Neural-network predictions for possibly hypothetical materials:

ML-HSE run on germanium diselenide (Fdd2), P_Se center (remark: further charges may be stable) finished: acceptor ionization energy (−/0) = 1.22 eV